# Neural-network predictions for possibly hypothetical materials (not first-principles results)

IO$_{3}$Tl in R3m was studied in ML-r²SCAN+U, where its predicted band gap equals 3.05 eV. Within an ML model of the study of a defect (r²SCAN, against HSE06's band edges), $\mathrm{H_{i}}$ in Cu$_{2}$Hf$_{3}$Pt$_{3}$Sc$_{2}$Sn$_{5}$ in C2 (remark: further charges may be stable) is found to have a defect's formation energy in mid-gap, under the growth that favours it of 1.25 eV. a-Si-Al-O (cation ratio Si:Al = 70:30) was studied in ML-HSE06 (remark: a learned potential made the glass), where its predicted gap with tail states equals 5.95 eV. Within ML-r²SCAN+rVV10, Li6Ca3InSI13 in P-1 is found to have a hole mass of 2.06 m_e.